Machine-learning estimates, not calculations

1. monoclinic ZrO2 in P21/c, Hf_Zr substitution next to an iron atom at an interstitial site: ML-estimated HSE06 (remark: shallow levels aren't counted) +3/+2 thermodynamic level (from VBM) 1.66 eV